formula & space group & functional & static dielectric constant ε_0 \\
\hline
Ba2YCrS5 & Cmc2_1 & ML-r2SCAN and r2SCAN+rVV10 & 13 \\
YAlTiO5 & Pbam & ML-r²SCAN & 17 \\
CaMgO2 & R-3m & ML-r²SCAN & 13 \\
PbPd(BO3)2 & P-1 & ML-r²SCAN & 13 \\
KTlI4 & I4mm & ML-HSEsol & 9 \\
Ca2LuNbO6 & P21/c & ML-r2SCAN and HSE06 & 34 \\
YCu3O3 & Pnna & ML-HSE & 12 \\
LiSr2IO6 & I4/m & ML-r²SCAN & 15 \\
Rb2ScCl5 & Pnma & ML-r2SCAN and r2SCAN+rVV10 & 6.5 \\
PrVO3 & C2/c & ML-r2SCAN+U and HSE06 & 21 \\
PbGa2Al3TaO11 & Cc & ML-r2SCANh & 21 \\
Ca3Al3PaPt2O14 & P321 & ML-HSE & 17 \\
Cd2Nb2O7 & Fd-3m & ML-r²SCAN & 204 \\
olivine MgMnGeO4 & - & ML-r2SCAN+U and HSE06 & 8 \\
KLiPbO3 & P2_1/m & ML-r2SCAN and HSE06 & 11 \\
CdGa2GeN4 & Pmn2_1 & ML-r²SCAN & 11 \\